Learned estimates of DFT results (not first-principles results).

We ran ML-r2SCAN on Ti2N2S (P63/mmc) (at 300 K) and found that its lattice thermal conductivity in 100 nm grains is 11.8 W/(m K).